Surrogate-model predictions

cubic TmMg(100) grown on hexagonal Zr(10-11) by ML-r²SCAN+rVV10 => work of separation W_sep 2.57 J/m^2
cubic YZn(111) grown on tetragonal Mo5Ge3(110) by ML-r²SCAN+rVV10 => work of separation W_sep 2.94 J/m^2
P63/mmc Ru(10-10) on R-3m RbLaSe2(10-14) by ML-r²SCAN+rVV10 (remark: this method failed a lab check: work of separation) => work of separation W_sep 1.86 J/m^2
orthorhombic Ti2Se(100) grown on tetragonal Ta5Si3(110) by ML-r²SCAN+rVV10 => work of separation W_sep 3.43 J/m^2
cubic RuAl(111) grown on tetragonal TiAl3(101) by ML-r²SCAN+rVV10 => work of separation W_sep 5.67 J/m^2
cubic PrB6(111) grown on trigonal Ba5Ta4O15(0001) by ML-r²SCAN+rVV10 (remark: this method failed a lab check: work of separation) => work of separation W_sep 0.83 J/m^2
P4/nmm PaAs2(001) on R-3m RbTmS2(10-11) by ML-r²SCAN+rVV10 (remark: this method failed a lab check: work of separation) => work of separation W_sep 0.54 J/m^2
hexagonal TiB2(0001) grown on cubic Pb(111) by ML-r²SCAN+rVV10 => work of separation W_sep 2.79 J/m^2
Be(0001) in contact with rock salt-type ZrC(110) by ML-r²SCAN+rVV10 (remark: this method has passed no lab check, and failed one on pairs that react) => work of separation W_sep 3.93 J/m^2
cubic YIr2(110) grown on monoclinic AlNbO4(110) by ML-r²SCAN+rVV10 (remark: this method failed a lab check: work of separation) => work of separation W_sep 1.81 J/m^2
Ag(001) in contact with scheelite-type PbWO4(001) by ML-r²SCAN+rVV10 (remark: this method failed a lab check: a work of adhesion's change between two substrates) => work of separation W_sep 0.63 J/m^2
cubic SrS(100) grown on cubic TaRuSb(110) by ML-r²SCAN+rVV10 => work of separation W_sep 0.98 J/m^2
R-3m Bi(0001) on P4/nmm TaMoN(001) by ML-r²SCAN+rVV10 => work of separation W_sep 0.83 J/m^2
hexagonal Zr(0001) grown on tetragonal Pt2Si(100) by ML-r²SCAN+rVV10 => work of separation W_sep 4.3 J/m^2
Pb(001) in contact with ζ-Fe2N-type W2C(101) by ML-r²SCAN+rVV10 (remark: this method has passed no lab check, and failed one on pairs that react) => work of separation W_sep 1.96 J/m^2
cubic Ta(100) grown on cubic Cu(111) by ML-r²SCAN+rVV10 => work of separation W_sep 3.62 J/m^2
rhombohedral IrF3(0001) grown on rhombohedral Fe2O3(0001) by ML-r²SCAN+rVV10 => work of separation W_sep 2.53 J/m^2
Pm-3n Nb3Au(100) on Fm-3m Rb2TeCl6(100) by ML-r²SCAN+rVV10 (remark: this method failed a lab check: work of separation) => work of separation W_sep 1.61 J/m^2
orthorhombic Pd3Te2(010) grown on tetragonal Pt2Si(100) by ML-r²SCAN+rVV10 => work of separation W_sep 2.35 J/m^2
cubic Bi2Ru2O7(111) grown on tetragonal TiGa3(101) by ML-r²SCAN+rVV10 => work of separation W_sep 2.59 J/m^2
cubic Al(100) grown on monoclinic Nb2Se(001) by ML-r²SCAN+rVV10 => work of separation W_sep 1.32 J/m^2
cubic FeNi3(110) grown on tetragonal Mo5Ge3(110) by ML-r²SCAN+rVV10 => work of separation W_sep 4.71 J/m^2
hexagonal NbB2(0001) grown on cubic TmMg(100) by ML-r²SCAN+rVV10 => work of separation W_sep 4.22 J/m^2
tetragonal TiGa3(001) grown on hexagonal CuI(10-10) by ML-r²SCAN+rVV10 (remark: this method failed a lab check: work of separation) => work of separation W_sep 1.12 J/m^2
hexagonal NbB2(10-11) grown on cubic BN(111)A by ML-r²SCAN+rVV10 (remark: this method failed a lab check: work of separation) => work of separation W_sep 2.63 J/m^2
trigonal Co2AlSi2(01-11) grown on cubic Si(100) by ML-r²SCAN+rVV10 (remark: this method failed a lab check: work of separation) => work of separation W_sep 2.52 J/m^2
hexagonal WN(0001) grown on cubic PaIr3(110) by ML-r²SCAN+rVV10 => work of separation W_sep 5.91 J/m^2
Fm-3m Co2MnSn(110) on I4/mmm SrGa4(101) by ML-r²SCAN+rVV10 => work of separation W_sep 2.54 J/m^2
monoclinic Ag2ZnSiO4(010) grown on cubic K2SnCl6(100) by ML-r²SCAN+rVV10 => work of separation W_sep 0.4 J/m^2
cubic FeNi3(110) grown on cubic BaSnO3(100) by ML-r²SCAN+rVV10 (remark: this method failed a lab check: work of separation) => work of separation W_sep 2.26 J/m^2
Pm-3m TbMg(110) on Pm-3m Ni3Ge(100) by ML-r²SCAN+rVV10 => work of separation W_sep 3.75 J/m^2
P-6m2 WC(10-10) on Fm-3m InTe(110) by ML-r²SCAN+rVV10 => work of separation W_sep 1.18 J/m^2